# Estimates from a network trained on simulations for known or invented materials (not first-principles results)

When CsCuUTe3 [#63] is calculated with ML-DFT (r2SCAN), the estimated VBM–CBM gap is 0.41 eV.
We ran ML-DFT (r2SCAN) on Sc2TaPd9 [#123] and found that its estimated VBM–CBM gap is 0.00 eV.
We ran ML-DFT (r2SCAN) on Ga5RuO4 [P-1] and found that its estimated VBM–CBM gap is 0.00 eV.
We ran ML-r2SCAN+rVV10 on ZnCeF6·6H2O [R-3] and found that its estimated VBM–CBM gap is 1.77 eV.
We ran ML-DFT (r2SCAN) on NiPdAlZn [#186] and found that its estimated VBM–CBM gap is 0.00 eV.
When Tl2CdBr3F [#71] is calculated with ML-DFT (r2SCAN), the estimated VBM–CBM gap is 2.95 eV.
We ran ML-DFT (r2SCAN) on Ba5PtAuAl18 [Cm] and found that its estimated VBM–CBM gap is 0.00 eV.
When CaCu2Sb2O4Te2 [#139] is calculated with ML-r2SCAN+rVV10, the estimated VBM–CBM gap is 0.00 eV.
We ran ML-DFT (r2SCAN) on LiTa9MoGa [#8] and found that its estimated VBM–CBM gap is 0.00 eV.
When Ca3(AsO4)2 [#30] is calculated with ML-DFT (r2SCAN), the estimated VBM–CBM gap is 4.62 eV.
When In2Mg7Sn [#65] is calculated with ML-DFT (r2SCAN), the estimated VBM–CBM gap is 0.00 eV.
When Pb2NiPuO8 [#65] is calculated with ML-r2SCAN+U, the estimated VBM–CBM gap is 1.08 eV.